Machine-learning estimates, not calculations

* m-HfO2, Lu_Hf substitution paired with interstitial Fe: surrogate HSE06 (remark: shallow levels aren't counted) +3/+2 charge-state transition energy above the VBM 1.02 eV